| crystal | symmetry | method | resistivity times mean free path along worst axis [×10⁻¹⁶ Ω m²] |
|---|---|---|---|
| Hf₂MgZr₅Sc₂Hg₂ | Pbam | ML-r2SCAN meta-GGA | 34.5 |